ML-DFT (r2SCAN) predicts that Ac2GaN3 (space group Cmc21) has a K$_0$ of 109 GPa.
ML-DFT (r2SCAN) predicts that Ge$_2$Hf$_7$Ni$_{14}$PoRh$_{28}$Zr$_7$ (space group P1) has a K$_0$ of 208 GPa.
ML-DFT (r2SCAN) gives Ca$_{13}$DyGaO$_{16}$(30-1) surface (space group P2) a γ$_{surf}$ of 0.80 J m⁻².
ML-r2SCAN+rVV10 predicts that amorphous hafnium zinc indium gallium oxide (Zn/(Hf+Zn+In+Ga) = 0.3, In/(Hf+Zn+In+Ga) = 0.21, Ga/(Hf+Zn+In+Ga) = 0.17) (remark: a learned potential made the glass) has an energy of formation from the elements of -2.47 eV atom⁻¹.
ML-r2SCAN with HSE06 band edges gives an Al-for-Be substitution ($\mathrm{Al_{Be}}$) in BeS (space group P4$_2$/mmc) (in the growth that favours it most) (remark: further charges may be stable) a defect formation energy E^f for a mid-gap Fermi level of 0.59 eV.
ML-HSE06 + spin-orbit coupling predicts that the Zn$_x$Cd$_{1-x}$Se (x = 0.4375)–In$_{0.125}$Al$_{0.3125}$Ga$_{0.5625}$Sb heterointerface on InP(001) (remark: this method failed a lab check) has a conduction band lineup (second layer measured from the first layer) of 0.75 eV.
ML-DFT (r2SCAN) gives Ge$_4$Si$_3$Ta$_3$Y$_3$ (space group R-3m) a heat of formation of -0.62 eV atom⁻¹.
an ML model of a dielectric-dependent hybrid + spin-orbit coupling predicts that the β-AlGaO$_3$–β-AlIn$_x$Ga$_{1-x}$O$_3$ (x = 0.5) heterointerface on β-Al$_{0.75}$Ga$_{1.25}$O$_3$(010) (remark: this method failed a lab check) has a conduction band lineup (second layer measured from the first layer) of -1.20 eV.